| formula | space group | method | static k value |
|---|---|---|---|
| monoclinic MgBe2S3 | Cm | ML-r²SCAN | 7.2 |